Machine-learning estimates for known or invented materials (not simulated directly)

Bi1 Fr1 Pb1 [#44] / ML-r²SCAN+rVV10 / hole mass 0.56 m0